# Values estimated by a neural network for materials that may not exist (not simulated directly)

K₄ZrS₄ (potassium zirconium sulfide) (P4₂/nmc) by ML-r²SCAN+rVV10 → estimated smallest direct gap including spin–orbit coupling (SOC) 3.6 eV
Cd1 Mo2 O13 Sr2 Tl4 (P6̄m2) by ML-HSE06 hybrid DFT → estimated smallest direct gap including spin–orbit coupling (SOC) 2.3 eV
BaNb2O6 (P21/c) by ML-r2SCAN meta-GGA → estimated smallest direct gap including spin–orbit coupling (SOC) 3.5 eV
Ca3 Ce2 Ra6 Se18 Zr1 (R3̄m) by ML-r²SCAN+rVV10 → estimated smallest direct gap including spin–orbit coupling (SOC) 0.5 eV
Cl1 H2 Na1 S1 (Pmma) by ML-r²SCAN+rVV10 → estimated smallest direct gap including spin–orbit coupling (SOC) 4.9 eV
Cs2 F7 N2 Nb1 O3 (I4mm) by ML-HSE06 hybrid DFT → estimated smallest direct gap including spin–orbit coupling (SOC) 5.1 eV
RbNa3Zn2Sn2 (Pm) by ML-HSE06 hybrid DFT → estimated smallest direct gap including spin–orbit coupling (SOC) 0.6 eV
dolomite-type BaSn(BO₃)₂ by ML-HSE06 hybrid DFT → estimated smallest direct gap including spin–orbit coupling (SOC) 6.0 eV